Surrogate-model predictions

Q: What does ML-estimated HSE06 give for substitutional Ba on the Zr site and an extra F atom between lattice sites on neighbouring sites in monoclinic ZrO2?
A: The binding energy of the neutral pair is 1.53 eV.

Task: estimate the ML-estimated HSE06 result for a complex of a Ga atom occupying a C site and Na substituting for Si in 3C-SiC (F-43m).
Answer: binding energy (positive if they attract) (Ga_C(-1) + Na_Si(-1) → Ga_C–Na_Si(-2)) 0.99 eV